At the ML-DFT-r2SCAN level, a pair of Ca_Pt and Pt_Ca antisite defects in CaPt₃P₂F₂ in C2/m, #12 (charge: 0) shows an energy to exchange two nearby atoms of 3.26 eV.
At the ML-DFT-r2SCAN level, the (100) face of Zr₅RuHg₂ in I4/mcm, #140 shows a surface energy of 1.50 J/m².
At the ML-DFT-r2SCAN level, a V_O (q = 0) center in WRe₃ON₇H₄ in Pm, #6 (under oxygen-rich conditions) shows a formation energy of 3.96 eV.
According to ML-DFT-r2SCAN, YVHf in P-6m2 has an estimated band gap of 0.00 eV.
According to ML-DFT-HSE06, a Li_Cd center in KCdSb in P4/nmm, #129 (remark: further charges may be stable) has a transition level above valence band (0/-1) of 0.03 eV.
At the ML-DFT-HSE06 level, amorphous Ge₂₃Si₁₁Te₅S₆₁ (at.%) (remark: a learned potential made the glass) shows an estimated gap without tail states of 2.79 eV.
According to ML-r2SCAN with HSE06 band edges, Fe3Si on Si(110), with segregated Sb (remark: this method failed a lab check) has an electron barrier of 0.27 eV.
According to ML-DFT-r2SCAN, the (011) face of Cu₂Hg₃SiS₆ in P2₁2₁2₁, #19 has a surface energy of 0.28 J/m².
At the ML-DFT-r2SCAN level, PbVO₂(PO₄) in P2₁/c, #14 (remark: without LO-TO splitting) shows a highest zone-center phonon of 1145 cm⁻¹.
According to ML-r2SCAN+rVV10, amorphous La67Si22Mg11 oxynitride with 26% N (remark: a learned potential made the glass) has a density of 5.53 g/cm³.
At the ML-DFT-r2SCAN level, AgAuS₄ in P2/c, #13 (at T = 300 K) shows an isotopically pure lattice thermal conductivity of 2.06 W/(m K).
According to ML-r2SCAN with HSE06's shift, amorphous Si₀.₇₁Ti₀.₂₉O₀.₈₈N₀.₇₅ (remark: a learned potential made the glass; this method failed a lab check) has an estimated Tauc gap of 3.46 eV.